Estimates, from a fitted model

For each compound: ML-estimated lattice constant [Å]; ML-estimated T_m [kelvin]; ML-estimated nanoindentation hardness [GPa]; ML-estimated Young's modulus [GPa]; ML-estimated bulk modulus [GPa]
Fe3In9Ge [P63/mmc, #194]: 7.2 930 3.5 110 78
H2SrSb4O12 [P4/mmm]: 8.1 1400 6.7 160 111
ScC4ClO10 [P6222, #180]: 9.6 840 3.5 35 28.1
Bi3K4Cl13O36 [R3c, #161]: 10.1 490 1.3 24 18.1
In2K3Cl9 [R-3c, #167]: 9.9 720 0.62 19 15.0
In7S10 [R32]: 9.4 1200 2.8 51 48.0
Ca2ZnCl2O2 [I4/mmm]: 3.74 1400 2.9 90 66
DyNaTe2 [R-3m, #166]: 4.41 1600 1.3 47 31.4